Approximate values from a learned model for known or invented materials (not calculations):

Q: What does ML-r²SCAN give for the (31$\bar{2}$) monoclinic Ta$_2$V$_3$B$_4$ surface (space group C2/m, #12)?
A: The work function is 4.55 eV.

Task: estimate the ML-r²SCAN result for the (10-11) surface of Y4GaGe (space group P-62m).
Answer: work function 3.04 eV

Q: What does ML-r²SCAN give for the (02$\bar{2}$1) trigonal diindium sulfide surface (space group P$\bar{3}$m1, #164)?
A: The work function is 3.68 eV.

Q: What does ML-r²SCAN give for the (10-12) surface of HoCo3Nb2 (space group P-3m1)?
A: The work function is 3.83 eV.